Neural-network predictions for known or invented materials (not simulated directly).

Compound, Functional, Result
cubic PbS(100)/monoclinic SrBi2O4(100) heterostructure, ML-r²SCAN+rVV10 with HSE06 band edges, hole barrier from PbS into SrBi2O4 1.70 eV
cubic SrF2(110)/rhombohedral GeTe(11-20) heterostructure, ML-r²SCAN+rVV10 with HSE06 band edges, hole barrier from SrF2 into GeTe -4.84 eV
"hexagonal K3P(10-10)/ferroelectric orthorhombic ZrO2(110) heterostructure, lattice match 3", ML-r²SCAN+rVV10 with HSE06 band edges, hole barrier from K3P into ZrO2 3.31 eV
tetragonal Bi2OS2(001)/cubic RuS2(100) heterostructure, ML-r²SCAN+rVV10 with HSE06 band edges, hole barrier from Bi2OS2 into RuS2 0.19 eV
"hexagonal MgTe(10-10)/cubic GaAs(111)A heterostructure, lattice match 3", ML-r²SCAN+rVV10 with HSE06 band edges, hole barrier from MgTe into GaAs -0.84 eV
rhombohedral Sb2TeSe2(0001)/rhombohedral GeSb2Te4(0001) heterostructure, ML-r²SCAN+rVV10 with HSE06 band edges, hole barrier from Sb2TeSe2 into GeSb2Te4 -0.38 eV
tetragonal BaTiO3(100)/rhombohedral MgPSe3(0001) heterostructure, ML-r²SCAN+rVV10 with HSE06 band edges, hole barrier from BaTiO3 into MgPSe3 0.04 eV
hexagonal WS2(0001)/tetragonal HfO2(100) heterostructure, ML-r²SCAN+rVV10 with HSE06 band edges, hole barrier from WS2 into HfO2 1.54 eV
tetragonal AgAlSe2(101)/hexagonal CdSe(11-20) heterostructure, ML-r²SCAN+rVV10 with HSE06 band edges, hole barrier from AgAlSe2 into CdSe 0.05 eV
cubic BaTe(100)/rhombohedral Bi2Te2S(0001) heterostructure, ML-r²SCAN+rVV10 with HSE06 band edges, hole barrier from BaTe into Bi2Te2S 0.55 eV
hexagonal BN(0001)/orthorhombic Ca2Ge(001) heterostructure, ML-r²SCAN+rVV10 with HSE06 band edges, hole barrier from BN into Ca2Ge -4.40 eV
vacancy-ordered double perovskite Cs2ZrCl6(111)/rhombohedral CaCN2(01-12) heterostructure, ML-r²SCAN+rVV10 with HSE06 band edges, hole barrier from Cs2ZrCl6 into CaCN2 -2.76 eV
"hexagonal CdS(10-10)/cubic Ge(110) heterostructure, lattice match 2", ML-r²SCAN+rVV10 with HSE06 band edges, hole barrier from CdS into Ge -1.89 eV
orthorhombic Zn2SnO4(001) [spinel (100)]/fluorite CaF2(111) heterostructure, ML-r²SCAN+rVV10 with HSE06 band edges, hole barrier from Zn2SnO4 into CaF2 3.29 eV
Fm-3m Ar(111) on P213 FeSi(100), ML-r²SCAN+rVV10 with HSE06 band edges, hole barrier from Ar into FeSi -6.18 eV
spinel MgIn2S4(100)/ferroelectric orthorhombic ZrO2(100) heterostructure, ML-r²SCAN+rVV10 with HSE06 band edges, hole barrier from MgIn2S4 into ZrO2 1.56 eV
R-3m B6O(01-12) on I41/a CaMoO4(001), ML-r²SCAN+rVV10 with HSE06 band edges, hole barrier from B6O into CaMoO4 3.13 eV
cubic ZnS(110)/orthorhombic FeSe2(010) heterostructure, ML-r²SCAN+rVV10 with HSE06 band edges, hole barrier from ZnS into FeSe2 -1.11 eV
cubic MgAl2O4(100)/cubic GaSb(111)A heterostructure, ML-r²SCAN+rVV10 with HSE06 band edges, hole barrier from MgAl2O4 into GaSb -4.61 eV
cubic SrS(100)/orthorhombic Sb2S3(100) heterostructure, ML-r²SCAN+rVV10 with HSE06 band edges, hole barrier from SrS into Sb2S3 0.12 eV
trigonal MgI2(0001)/rhombohedral NaLuS2(10-14) heterostructure, ML-r²SCAN+rVV10 with HSE06 band edges, hole barrier from MgI2 into NaLuS2 -1.17 eV
Cmc21 SrBi2Ta2O9(100) on P3221 SiO2(01-11), ML-r²SCAN+rVV10 with HSE06 band edges, hole barrier from SrBi2Ta2O9 into SiO2 1.01 eV
"orthorhombic Sb2Se3(100)/cubic Si(100) heterostructure, lattice match 2", ML-r²SCAN+rVV10 with HSE06 band edges, hole barrier from Sb2Se3 into Si -0.26 eV
tetragonal HfO2(101)/orthorhombic perovskite NaMgF3(010) heterostructure, ML-r²SCAN+rVV10 with HSE06 band edges, hole barrier from HfO2 into NaMgF3 2.29 eV
rhombohedral TlBiS2(01-12)/tetragonal BaAu2O4(100) heterostructure, ML-r²SCAN+rVV10 with HSE06 band edges, hole barrier from TlBiS2 into BaAu2O4 1.54 eV
zinc-blende AlSb(111)B/orthorhombic K2Se3(110) heterostructure, ML-r²SCAN+rVV10 with HSE06 band edges, hole barrier from AlSb into K2Se3 0.61 eV
I4/mmm Ba2ZrS4(001) on F-43m GaAs(110), ML-r²SCAN+rVV10 with HSE06 band edges, hole barrier from Ba2ZrS4 into GaAs -1.30 eV
F-43m AlAs(100) on Pnma Sr2Ge(001), ML-r²SCAN+rVV10 with HSE06 band edges, hole barrier from AlAs into Sr2Ge -0.92 eV
cubic SrS(100)/cubic CaTe(100) heterostructure, ML-r²SCAN+rVV10 with HSE06 band edges, hole barrier from SrS into CaTe -1.33 eV
tetragonal GeO2(100)/tetragonal Ca4Sb2O(001) heterostructure, ML-r²SCAN+rVV10 with HSE06 band edges, hole barrier from GeO2 into Ca4Sb2O -3.80 eV
tetragonal InGaAs2(100) [zincblende (110)]/cubic RbCl(100) heterostructure, ML-r²SCAN+rVV10 with HSE06 band edges, hole barrier from InGaAs2 into RbCl 3.16 eV
P41212 SiO2(101) on F-43m HfPdSn(100), ML-r²SCAN+rVV10 with HSE06 band edges, hole barrier from SiO2 into HfPdSn -4.40 eV